Neural-network predictions for known or invented materials:

With ML-r2SCAN+rVV10, we obtain for HfTe2S8 (space group P-4n2) a m<sub>e</sub>* of 1.01 m0.
With ML-DFT-r2SCAN, we obtain for Cs<sub>5</sub>CaAs<sub>5</sub>Pb<sub>3</sub>O<sub>19</sub> (space group I4mm, no. 107) a m<sub>e</sub>* of 0.78 m0.
Calculations on Ga2GeO5 (space group Pbcm) with ML-DFT-r2SCAN yield a m<sub>e</sub>* of 0.30 m0.
Calculations on Cs<sub>2</sub>K<sub>3</sub>PtRhCl<sub>10</sub> (space group P2<sub>1</sub>2<sub>1</sub>2, no. 18) with ML-r2SCAN+rVV10 yield a m<sub>e</sub>* of 3.3 m0.
With ML-DFT-r2SCAN, we obtain for ordered Mg<sub>0.75</sub>Cd<sub>0.25</sub>S (space group P-43m, no. 215) a m<sub>e</sub>* of 0.269 m0.
With ML-r2SCAN+rVV10, we obtain for C<sub>22</sub>H<sub>16</sub>Cd<sub>3</sub>N<sub>30</sub>S<sub>6</sub> (space group P-1, no. 2) a m<sub>e</sub>* of 11.9 m0.
With ML-r2SCAN+rVV10, we obtain for Tl2Ga2CS6 (space group C2221) a m<sub>e</sub>* of 0.95 m0.
With ML-DFT-r2SCAN, we obtain for the niobium tungsten oxide Nb<sub>4</sub>WO<sub>13</sub> (space group P1, no. 1) a m<sub>e</sub>* of 1.00 m0.
With ML-DFT-r2SCAN, we obtain for the strontium niobium oxide Sr<sub>4</sub>Nb<sub>2</sub>O<sub>9</sub> (space group P2<sub>1</sub>/c, no. 14) a m<sub>e</sub>* of 1.53 m0.
Calculations on Tl3I2Cl (space group C2/c) with ML-r2SCAN+rVV10 yield a m<sub>e</sub>* of 0.39 m0.
Calculations on the gallium aluminum nitride GaAl<sub>31</sub>N<sub>32</sub> (space group P-43m, no. 215) with ML-DFT-r2SCAN yield a m<sub>e</sub>* of 0.37 m0.
With ML-DFT-r2SCAN, we obtain for BaWON<sub>2</sub> (space group P1, no. 1) a m<sub>e</sub>* of 0.74 m0.
Calculations on cadmium orthostannate (space group Fd-3m, no. 227) with ML-DFT-r2SCAN yield a m<sub>e</sub>* of 0.174 m0.
Calculations on Al2HfSe5 (space group Pnma) with ML-r2SCAN+rVV10 yield a m<sub>e</sub>* of 0.82 m0.
With ML-r2SCAN+rVV10, we obtain for Cu2ZnSiSe3S (space group P1) a m<sub>e</sub>* of 0.176 m0.
Calculations on Gd8Al7MoO24 (space group P-1) with ML-DFT-r2SCAN yield a m<sub>e</sub>* of 16.0 m0.
With ML-DFT-r2SCAN, we obtain for Na<sub>4</sub>Sc<sub>3</sub>In<sub>5</sub>Se<sub>6</sub>S<sub>8</sub> (space group Aea2, no. 41) a m<sub>e</sub>* of 0.74 m0.
With ML-r2SCAN+rVV10, we obtain for TlLaSeS (space group R3m) a m<sub>e</sub>* of 1.45 m0.
With ML-DFT-r2SCAN, we obtain for the calcium bismuth aluminum oxide Ca<sub>7</sub>Bi<sub>4</sub>Al<sub>4</sub>O<sub>7</sub> (space group C2/c, no. 15) a m<sub>e</sub>* of 0.52 m0.
With ML-r2SCAN+rVV10, we obtain for Cu(NH<sub>3</sub>)<sub>2</sub>Br (space group C2/c, no. 15) a m<sub>e</sub>* of 0.52 m0.
Calculations on C<sub>18</sub>H<sub>16</sub>N<sub>2</sub>O<sub>4</sub> (space group R3, no. 146) with ML-r2SCAN+rVV10 yield a m<sub>e</sub>* of 6.3 m0.
With ML-r2SCAN+rVV10, we obtain for orthorhombic Li2HgSBr2 (space group Cmc21) a m<sub>e</sub>* of 0.51 m0.
Calculations on NaNb(VO4)2 (space group C2/c) with ML-DFT-r2SCAN yield a m<sub>e</sub>* of 2.34 m0.
Calculations on Sm<sub>4</sub>Ag<sub>4</sub>Se<sub>3</sub>SO<sub>20</sub> (space group Pnma, no. 62) with ML-DFT-r2SCAN yield a m<sub>e</sub>* of 0.62 m0.